## Y3GaC (Pm-3m), (1 1 0) slab
ML-DFT-r2SCAN results
work function: 2.23 eV